Estimated by a model fitted to DFT

crystal	space group	system	method	remark	result
In2O3	-	Te(O) diffusing via V(O) with charge +2, bixbyite	ML-HSE06	-	diffusion barrier 2.51 eV
wurtzite ZnO	P63mc	N atom at an interstitial site paired with interstitial O	ML-estimated HSE06	-	binding energy (positive if they attract) (N_i(+1) + O_i(+1) → N_i–O_i(+2)) 0.96 eV
wurtzite GaN	P63mc	Cl on N's site next to interstitial O	ML-predicted HSE06	-	binding energy for E_F pinned at the conduction band's bottom 2.18 eV
β-Ga2O3	-	Al on Ga's site next to B on Ga's site	estimated HSE06	-	binding energy (positive if they attract) (Fermi level at the host's own trapped hole's level) 0.04 eV
rutile SnO2	-	Si-on-Sn substitution and one B atom in place of a host Sn atom side by side	surrogate HSE06	shallow levels aren't counted	+2/+1 level relative to the VBM 0.38 eV
orthorhombic Si2N2O	-	Cl_O-Co_i complex	ML-HSE06	shallow levels aren't counted	transition level above valence band (+3/+2) 0.3 eV
CoSi2	Fm-3m	Sn migration by the vacancy mechanism, fluorite-type, on Si's site, paired with a vacancy of Si	estimated r2SCAN	-	diffusion barrier 2.13 eV
zinc-blende ZnSe	-	W in interstitial configuration in the +1 charge state	estimated HSE06	-	rate-limiting migration barrier 0.74 eV
monoclinic ZrO2	-	first-neighbour pair formed by the Sn_Zr substitutional defect and B on the Zr sublattice	ML-estimated HSE06	-	equilibrium binding energy at mid-gap 0.29 eV
monoclinic HfO2	-	interstitially diffusing Mn carrying total charge +4	ML-estimated HSE06	-	migration energy 2.61 eV
zinc-blende GaSb	-	Mg replacing a Ga atom paired with substitutional Zr on the Ga sublattice	ML-HSE06	-	energy gain upon Mg_Ga(-1) + Zr_Ga(+1) → Mg_Ga–Zr_Ga(0) 0.24 eV
hafnon, HfSiO4	-	C on O's site next to Mg on Hf's site	ML-HSE06	-	binding energy (positive if they attract) (C_O(+6) + Mg_Hf(-2) → C_O–Mg_Hf(+4)) 4.2 eV
bixbyite Sc2O3	-	+1 state of Bi on interstitial sites	ML-predicted r2SCAN	-	rate-limiting migration barrier 1.51 eV
BN	F-43m	-5 state of Li on B moving with a neighbouring V_B, zinc-blende	estimated r2SCAN	-	migration barrier 3.23 eV
diamond	-	Al_C-O_i pair	ML-predicted HSE06	-	binding energy of the complex formed via Al_C(-1) + O_i(0) → Al_C–O_i(-1) 0.91 eV
4H-SiC	-	complex of a F_C substitution and a Co atom at an interstitial site	surrogate HSE06	-	binding energy associated with F_C(+1) + Co_i(+1) → F_C–Co_i(+2) 0.66 eV
Si	Fd-3m	diffusing W interstitials with charge +1, diamond-cubic	ML-predicted r2SCAN	-	long-range migration barrier 1.66 eV
α-Al2O3	R-3c	Cd at a site normally held by Al adjacent to the Na_i defect	ML-predicted HSE06	-	energy released by the reaction Cd_Al(+1) + Na_i(+1) → Cd_Al–Na_i(+2) -0.04 eV
HfZrO4	Pc	complex of one Zn atom in place of a host Hf atom and an interstitial O atom at nearest-neighbour separation, an ordered alloy	ML-HSE06	-	binding energy (positive if they attract) (Zn_Hf(-2) + O_i(0) → Zn_Hf–O_i(-2)) 0.55 eV
CdTe	F-43m	He interstitial in charge state 0, zinc-blende	ML-predicted r2SCAN	-	migration enthalpy 0.55 eV
tetragonal SrTiO3	-	vacant Ti site with Sn substituting for Sr as its nearest neighbour	ML-estimated HSE06	-	binding energy with pair and constituents neutral 3.02 eV
molybdenite (MoS2)	P63/mmc	W on Mo's site next to interstitial Cl	surrogate HSE06	shallow levels aren't counted	transition level above valence band (+1/0) 0.79 eV
zircon-type ZrSiO4	-	In_Zr-Y_Zr complex	estimated HSE06	shallow levels aren't counted	-1/-2 thermodynamic level (from VBM) 0.83 eV
MgO	Fm-3m	-2 state of Mn_Mg with a neighbouring V_Mg, rock-salt	surrogate r2SCAN	-	kinetic barrier to long-range diffusion 1.94 eV
hexagonal La2O3	-	Mg on the La sublattice next to a single Sr atom replacing La	estimated HSE06	-	neutral complex dissociation energy 0.77 eV
rhombohedral LaAlO3	-	Fe interstitial, q = +1	surrogate HSE06	-	migration barrier 1.58 eV
fluorite CaF2	-	nearest-neighbour pair of interstitial Li and the S_F substitutional defect	surrogate HSE06	-	binding energy of the pair in charge state +1 0.37 eV
bulk 2H-WSe2	-	complex of Al at a W site and a Na interstitial	ML-predicted HSE06	shallow levels aren't counted	charge transition level (-1/-2) below the conduction band minimum 0.84 eV
beta-Si3N4	-	nearest-neighbor pair of Zr on the Si site and Lu replacing a Si atom	surrogate HSE06	-	stabilization energy of the pair in Lu_Si(-1) + Zr_Si(-1) → Lu_Si–Zr_Si(-2) -0.3 eV
In0.5Ga0.5As, with In and Ga in alternate (001) planes (the real alloy is mostly random)	-	Mg occupying one In site with Na at a site normally held by Ga as its nearest neighbour	ML-estimated HSE06	shallow levels aren't counted	0/-1 charge-state transition energy above the VBM 0.14 eV
zinc blende GaP	-	complex of zinc on the gallium site and the vanadium interstitial	surrogate hybrid DFT (HSE06)	-	E_b (Zn_Ga⁻¹ + vanadium_i⁺² -> (Zn_Ga–vanadium_i)⁺¹, positive means attraction) 1.01 eV
diamond-cubic Ge	Fd-3m	nearest-neighbour configuration of Zn on the Ge sublattice and one Ga atom in place of a host Ge atom	estimated HSE06	-	E_B (neutral) -0.11 eV